Formula	Functional	Remark	Result
SrZrO3/Sr0.5Pb0.5SnO3 heterojunction (substrate: Sr0.5Pb0.5Zr0.5Ti0.5O3(001))	an ML model of a dielectric-dependent hybrid+SOC	this method failed a lab check	ΔE_v (SrZrO3 relative to Sr0.5Pb0.5SnO3) -0.93 eV
β-Al1.25Ga0.75O3/β-Al0.75Ga1.25O3 on β-Al0.25Ga1.75O3(010)	an ML model of a dielectric-dependent hybrid+SOC	this method failed a lab check	ΔE_v (β-Al1.25Ga0.75O3 relative to β-Al0.75Ga1.25O3) -0.09 eV
K0.5Na0.5NbO3/LaAlO3 heterojunction (substrate: NaSbO3(001))	an ML model of a dielectric-dependent hybrid+SOC	this method failed a lab check	ΔE_v (K0.5Na0.5NbO3 relative to LaAlO3) 0.03 eV
AgNbO3/SrSn0.25Ti0.75O3 on KTaO3(001)	an ML model of a dielectric-dependent hybrid+SOC	this method failed a lab check	ΔE_v (AgNbO3 relative to SrSn0.25Ti0.75O3) 0.76 eV
LaIn0.5Y0.5O3/BaZrO3 on BiInO3(001)	an ML model of a dielectric-dependent hybrid+SOC	this method failed a lab check	ΔE_v (LaIn0.5Y0.5O3 relative to BaZrO3) 0.34 eV
β-Al1.25In0.25Ga0.5O3/β-Al0.25Ga1.75O3 heterojunction (substrate: β-Al0.5Ga1.5O3(001))	an ML model of a dielectric-dependent hybrid+SOC	this method failed a lab check	ΔE_v (β-Al1.25In0.25Ga0.5O3 relative to β-Al0.25Ga1.75O3) -0.19 eV
β-Al0.75In0.5Ga0.75O3/β-AlGaO3 on β-AlGaO3(001)	an ML model of a dielectric-dependent hybrid+SOC	this method failed a lab check	ΔE_v (β-Al0.75In0.5Ga0.75O3 relative to β-AlGaO3) 0.35 eV
La0.5Bi0.5Al0.75Sc0.25O3/CaSn0.5Ge0.5O3 heterojunction (substrate: PbTiO3(001))	an ML model of a dielectric-dependent hybrid+SOC	this method failed a lab check	ΔE_v (La0.5Bi0.5Al0.75Sc0.25O3 relative to CaSn0.5Ge0.5O3) 0.86 eV
β-Al1.5In0.25Ga0.25O3/β-Al0.25In0.25Ga1.5O3 heterojunction (substrate: β-Al0.25Ga1.75O3(010))	an ML model of a dielectric-dependent hybrid+SOC	this method failed a lab check	ΔE_v (β-Al1.5In0.25Ga0.25O3 relative to β-Al0.25In0.25Ga1.5O3) -0.21 eV
YInO3/Ba0.5Sr0.5HfO3 on La0.5Bi0.5Al0.5Sc0.5O3(001)	an ML model of a dielectric-dependent hybrid+SOC	this method failed a lab check	ΔE_v (YInO3 relative to Ba0.5Sr0.5HfO3) 0.67 eV
β-Al1.5Ga0.5O3/β-Al1.5In0.5O3 heterojunction (substrate: β-Al0.25Ga1.75O3(001))	an ML model of a dielectric-dependent hybrid+SOC	this method failed a lab check	ΔE_v (β-Al1.5Ga0.5O3 relative to β-Al1.5In0.5O3) -0.08 eV
β-ScGaO3/β-Al0.75In0.25GaO3 on β-AlGaO3(010)	an ML model of a dielectric-dependent hybrid+SOC	this method failed a lab check	ΔE_v (β-ScGaO3 relative to β-Al0.75In0.25GaO3) 0.09 eV
K0.5Ag0.5TaO3/NaSbO3 heterojunction (substrate: SrHf0.25Ti0.75O3(001))	an ML model of a dielectric-dependent hybrid+SOC	this method failed a lab check	ΔE_v (K0.5Ag0.5TaO3 relative to NaSbO3) 0.83 eV
SrZrO3/SrSnO3 heterojunction (substrate: BaSnO3(001))	an ML model of a dielectric-dependent hybrid+SOC	this method failed a lab check	ΔE_v (SrZrO3 relative to SrSnO3) 0.06 eV
KTaO3/BiGa0.5Y0.5O3 on Ba0.5Sr0.5TiO3(001)	an ML model of a dielectric-dependent hybrid+SOC	this method failed a lab check	ΔE_v (KTaO3 relative to BiGa0.5Y0.5O3) -1.03 eV
β-Al0.75Ga1.25O3/β-In0.25Ga1.75O3 heterojunction (substrate: β-Al0.5In0.25Ga1.25O3(001))	an ML model of a dielectric-dependent hybrid+SOC	this method failed a lab check	ΔE_v (β-Al0.75Ga1.25O3 relative to β-In0.25Ga1.75O3) -0.03 eV